These calculated values have been blurred a little, so none is exact

Crystal; System; Functional; Result
polar orthorhombic HfO2; 1NN complex of a single F atom replacing O with a vacant O site; approximate HSE06; binding energy (positive if they attract) (F_O(+1) + v_O(-2) → F_O–v_O(-1)) 0.52 eV
α-Al2O3; Zr on the Al sublattice with Cl substituting for O as its nearest neighbour; approximate HSE06; binding energy (positive if they attract) (Fermi level at the valence band's top) -0.43 eV